Calculated results with some random noise added

[approximate HSE06] hexagonal gallium(III) nitride, P(N)-Sc(Ga) pair (remark: P_N–Sc_Ga(+6) can rearrange into a lower defect; P_N–Sc_Ga(+6) may not be converged): (+/6+) charge transition level above the VBM = 0.24 eV